Properties predicted by machine learning for known or invented materials (not simulated directly)

crystal, theory, electron barrier [eV]
Be (0001)/LaOBr (001) interface, ML-r²SCAN+rVV10 with HSE06 band edges, 2.66
Cu3Au (111)/bixbyite-type In2O3 (110) interface, ML-r²SCAN+rVV10 with HSE06 band edges, 0.09